Calculated results with some random noise added

crystal	system	functional	(2+/+) CTL below the CBM [eV]
4H-silicon carbide	complex of vanadium incorporated on the Si sublattice and a H interstitial defect	approximate HSE06 hybrid DFT	2.16